Rough figures, taken from calculations and perturbed at random.

The approximate r2SCAN meta-GGA E(solute at interface) − E(solute in bulk Al0.25Ga0.75As) for a substitutional Mg impurity (Al or Ga site) at the Al0.25Ga0.75As/GaAs(001) interface (at a coverage of 0.78 × 10¹⁴ atoms cm⁻²) is about 0.1 eV.
For the association energy for (La_Hf-N_O)^{+4} from La_Hf^{-1} + N_O^{+5} (positive = bound) for N_O-La_Hf in monoclinic HZO (Pc, ordered mixed crystal) (remark: La_Hf–N_O(+4) has rearranged away from the named sites; La_Hf–N_O(+4) may not be converged; the host may rearrange around N_O(+5); N_O(+5) may not be converged), the approximate HSE06 hybrid DFT value is about 0.9 eV.
The entry for vacancy-mediated magnesium diffusion on the aluminum sublattice in aluminum records the approximate r2SCAN meta-GGA vacancy formation energy as about 0.86 eV.
Property: free energy of solute segregation to grain boundaries; system: Re solute in Ru at 800 K; approximate r2SCAN meta-GGA value: 0.11 eV.
Approximate r2SCAN meta-GGA grain boundary segregation energy for the lowest-energy site for Si solute in Ni at 750 K: -0.35 eV.
Applied to a substitutional B impurity (Al or Ga site) at the AlN/GaN(0001) interface (at a coverage of 2.85 × 10¹⁴ atoms cm⁻²), approximate r2SCAN meta-GGA gives the E(solute at interface) − E(solute in bulk GaN) as 0.1 eV.
Entry for interstitial boron (B_i) diffusion in ordered ferroelectric HZO (Pc, triply positive): approximate r2SCAN meta-GGA migration energy along [1 0 0] = 0.8 eV.
Here the ε(+2/+1) − E_v for Ga_Si-Cl_C in 4H-silicon carbide is given by approximate HSE06 hybrid DFT as 2.57 eV.
The approximate r2SCAN meta-GGA value of the migration energy (E_m) for three-dimensional transport for interstitial aluminum (Al_i) diffusion in 3C-silicon carbide (F-43m, triply positive) is 2.78 eV.
The predicted vacancy formation energy for vacancy-mediated ruthenium diffusion on the iridium sublattice in iridium, using approximate r2SCAN meta-GGA, is about 1.6 eV.
For V_O-As_Ge in rutile germanium dioxide, the lowest total energy found for defects 3.93 Å apart minus that of the nearest pair in the +3 charge state at the approximate r2SCAN meta-GGA level of theory is about -0.3 eV.
For P3121 BiPO4(0001) on Fd-3m ZnAl2S4(111), we find the approximate r2SCAN+rVV10 with HSE06 band edges valence-band edge of BiPO4 above that of ZnAl2S4 to be -1.9 eV.
The change in the band offsets of In0.5Al0.5P relative to In0.5Ga0.5P that approximate r2SCAN meta-GGA assigns to an interfacial Fe impurity occupying the Al, Ga or In site in the In0.5Al0.5P-on-In0.5Ga0.5P(001) heterostructure (at a coverage of 1.55 × 10¹⁴ atoms cm⁻²) is -0.01 eV.
The approximate r2SCAN meta-GGA prediction for the E(solute at interface) − E(solute in bulk In0.5Al0.5As) of F_i at the In0.5Al0.5As/InP(001) heterointerface (at a coverage of 1.43 × 10¹⁴ atoms cm⁻²) is 0.04 eV.
If you need the ΔE_m for migration in the (0 0 1) plane for H migration by the interstitial mechanism in WS2 (P63/mmc, bulk 2H, charge +1), approximate HSE06 hybrid DFT gives about 0.3 eV.
